Estimates for ideal, clean interfaces

indium monotelluride (100) on a rhodium(111) substrate by ML-predicted r2SCAN+rVV10 → work per unit area to separate the interface into two free surfaces 2.06 J m-2
cobalt aluminate (100) on a barium magnesium fluoride (010) substrate by ML-predicted r2SCAN+rVV10 → work per unit area to separate the interface into two free surfaces 1 J m-2
P63/mmc PdTe(10-11) on Pm-3m HoMg(110) by ML-predicted r2SCAN+rVV10 → work per unit area to separate the interface into two free surfaces 2.62 J m-2
Fm-3m K2Te(110) on Ia-3 La2O3(110) by ML-predicted r2SCAN+rVV10 → work per unit area to separate the interface into two free surfaces 0.66 J m-2
potassium iodide (100) on a titanium trisulfide (101) substrate by ML-predicted r2SCAN+rVV10 → work per unit area to separate the interface into two free surfaces 0.24 J m-2
ThRh₃(110) on a FeNi₃(100) substrate by ML-predicted r2SCAN+rVV10 → work per unit area to separate the interface into two free surfaces 4.48 J m-2
yttrium dihydride (111) on a molybdenum(111) substrate by ML-predicted r2SCAN+rVV10 → work per unit area to separate the interface into two free surfaces 2.28 J m-2
Ga₂AsP(001) [zincblende (100)] on a rubidium auride (110) substrate by ML-predicted r2SCAN+rVV10 → work per unit area to separate the interface into two free surfaces 0.83 J m-2